Surrogate-model predictions for possibly hypothetical materials:

| Crystal | Symmetry | Method | Remark | Result |
|---|---|---|---|---|
| Ba₄Lu₂Bi₄I₂O₁₉ | P2₁2₁2₁ | ML-hybrid DFT (HSE06) | - | predicted E_gap 2.81 eV |
| Li₃TaO₄ (001)/CuGaSe₂ (110) | - | ML-r2SCAN+rVV10 | this method failed a lab check | work of separation (WoS) 0.55 J/m2 |